formula; space group; system; method; remark; result
scandium aluminum carbide ScAl3C3; P6_3/mmc; B_C; ML-r²SCAN with HSE06 band edges; further charges may be stable; E(0/1-) - E_VBM 0.02 eV
Ti3Ir on SiGe(001); -; -; ML-r²SCAN; -; interface energy E_int 0.13 J/m2
amorphous Sc59Au25P16; -; -; ML-r²SCAN; a learned potential made the glass; ΔE_form -0.87 eV per atom
aluminum gallium oxide AlGa7O12; P-1; F_O; ML-r²SCAN with HSE06 band edges; further charges may be stable; E(1+/0) - E_VBM 4.40 eV
LiIn4CoSi2S13; Cm; -; ML-HSE; -; ε_inf 6.46
Pt3Si on top of AlGaN2(10-10); -; -; ML-r²SCAN; -; interface energy E_int 1.21 J/m2
calcium iodide; Pbca; -; ML-DD-RSH-CAM with spin-orbit coupling; -; estimated bandgap 5.73 eV
IrTe2 on GaAs(110); -; -; ML-r²SCAN with HSE06 band edges; this method failed a lab check; Ec − EF at the interface 0.80 eV